Estimated by a model fitted to DFT

zinc-blende GaSb, interstitial Ar atoms carrying total charge 0
functional: surrogate r2SCAN
energy barrier for diffusion (excluding formation): 0.97 eV

SiC, Zn_Si bound to a nearest-neighbour Si vacancy with charge -2, 3C
functional: estimated r2SCAN
migration enthalpy: 3.87 eV

GeO2 in P42/mnm, interstitial Ar diffusion, rutile, charge +2
functional: ML-estimated r2SCAN
diffusion barrier: 0.74 eV

hafnon, HfSiO4, Ga_int carrying total charge -1
functional: ML-r2SCAN
migration barrier: 0.49 eV

GaP, diffusing N interstitials carrying total charge -1, zinc-blende
functional: estimated r2SCAN
migration barrier: 1.45 eV

Cu2O in Pn-3m, interstitial Sn diffusion, cuprite, charge +2
functional: ML-r2SCAN
migration barrier: 0.77 eV

ZrO2 in P21/c, Co migration by the interstitial mechanism, monoclinic, charge +2
functional: ML-estimated r2SCAN
migration barrier: 3.14 eV

TiO2 in P42/mnm, Ca on Ti moving with a neighbouring V_Ti in charge state -6, rutile
functional: ML-estimated HSE06
diffusion barrier: 1.86 eV